Output of a DFT surrogate for real and hypothetical materials (not calculations)

compound  symmetry  functional  energy width ΔE of the hyperbolic window [eV]
La4CoPt  P21/c  ML-DFT-r2SCAN  0.000